La2CuAs (Pmmn) was studied in ML-DFT-r2SCAN, where its enthalpy of formation equals -0.91 eV atom⁻¹.
A neutral O vacancy in SrSc4B6O16 (C2/m) (O-rich) was studied in ML-DFT-r2SCAN, where its defect formation energy equals 6.17 eV.
the (210) Mg7FeO8 surface (Fm-3m, #225) was studied in ML-DFT-r2SCAN, where its surface energy per unit area equals 1.60 J/m².
the interface between Ba (110) and rock salt-type NaF (001) was studied in ML-r2SCAN+rVV10 (remark: this method failed a lab check), where its interface separation energy equals 0.24 J/m².
Within ML-DFT-HSE06, the (102) BeHgZn2Se4 surface (I-42m, #121) (from the bulk band edges) is found to have an ionization potential of 6.19 eV.
the a-Al0.8Ca0.2O1.02N0.25/monolayer MoSe2 interface was studied in ML-r2SCAN with hybrid band edges (remark: a learned potential made the glass; this method failed a lab check), where its conduction-edge offset (Al0.8Ca0.2O1.02N0.25 relative to MoSe2) equals 2.17 eV.
Within ML-DFT-r2SCAN, Cd3Bi/a-Al2O3 (remark: a learned potential made the glass; this method failed a lab check) is found to have an effective metal work function of 3.95 eV.
Na3Ga2(PO4)3 (Pnma, #62) (evaluated at temperature T = 300 K) was studied in ML-DFT-r2SCAN, where its isotopically pure κph equals 2.13 W/mK.